RhHf$_{2}$C$_{2}$ in I4/mmm
functional: ML-r2SCAN meta-GGA
ratio of absorption cross-section to particle volume for a small sphere suspended in water at wavelengths of 700 to 1350 nm: 6.95 μm²/μm³

Gd$_{2}$Ag$_{12}$Sn$_{3}$Sb$_{7}$ in P-6m2
functional: ML-r2SCAN meta-GGA
ratio of absorption cross-section to particle volume for a small sphere suspended in water at wavelengths of 700 to 1350 nm: 3.96 μm²/μm³

GdRhC$_{2}$ in Amm2
functional: ML-r2SCAN meta-GGA
ratio of absorption cross-section to particle volume for a small sphere suspended in water at wavelengths of 700 to 1350 nm: 4.48 μm²/μm³

SrCaZn2 in Fm-3m
functional: ML-r2SCAN meta-GGA
ratio of absorption cross-section to particle volume for a small sphere suspended in water at wavelengths of 700 to 1350 nm: 7.89 μm²/μm³

CuPuHS in P4/nmm
functional: ML-r2SCAN meta-GGA
ratio of absorption cross-section to particle volume for a small sphere suspended in water at wavelengths of 700 to 1350 nm: 5.88 μm²/μm³

CaWCo$_{4}$Ge$_{4}$ in P4/mmm
functional: ML-r2SCAN meta-GGA
ratio of absorption cross-section to particle volume for a small sphere suspended in water at wavelengths of 700 to 1350 nm: 6.58 μm²/μm³

Ba6Mg4In6Sn5Pd9 in Cmmm
functional: ML-r2SCAN meta-GGA
ratio of absorption cross-section to particle volume for a small sphere suspended in water at wavelengths of 700 to 1350 nm: 6.01 μm²/μm³

Mg$_{4}$Pd$_{2}$Ag in R-3m
functional: ML-r2SCAN meta-GGA
ratio of absorption cross-section to particle volume for a small sphere suspended in water at wavelengths of 700 to 1350 nm: 2.10 μm²/μm³

Zr6CuGe2 in P-62m
functional: ML-r2SCAN meta-GGA
ratio of absorption cross-section to particle volume for a small sphere suspended in water at wavelengths of 700 to 1350 nm: 5.07 μm²/μm³

Ag2Ga3Si4 in P21/c
functional: ML-r2SCAN meta-GGA
ratio of absorption cross-section to particle volume for a small sphere suspended in water at wavelengths of 700 to 1350 nm: 3.23 μm²/μm³

CrPt$_{2}$ in Immm
functional: ML-r2SCAN meta-GGA
ratio of absorption cross-section to particle volume for a small sphere suspended in water at wavelengths of 700 to 1350 nm: 3.43 μm²/μm³

Ni$_{5}$Si$_{2}$ in C2/c
functional: ML-r2SCAN meta-GGA
ratio of absorption cross-section to particle volume for a small sphere suspended in water at wavelengths of 700 to 1350 nm: 5.15 μm²/μm³

Ag$_{7}$O$_{8}$(GeO$_{3}$) in Fmm2
functional: ML-r2SCAN meta-GGA
ratio of absorption cross-section to particle volume for a small sphere suspended in water at wavelengths of 700 to 1350 nm: 8.42 μm²/μm³

Sr2AuSb in Amm2
functional: ML-r2SCAN+rVV10
ratio of absorption cross-section to particle volume for a small sphere suspended in water at wavelengths of 700 to 1350 nm: 4.30 μm²/μm³

Pd$_{2}$CuGa$_{8}$ in C2/m
functional: ML-r2SCAN meta-GGA
ratio of absorption cross-section to particle volume for a small sphere suspended in water at wavelengths of 700 to 1350 nm: 2.72 μm²/μm³

Ga$_{6}$NiRh$_{5}$ in Immm
functional: ML-r2SCAN meta-GGA
ratio of absorption cross-section to particle volume for a small sphere suspended in water at wavelengths of 700 to 1350 nm: 7.17 μm²/μm³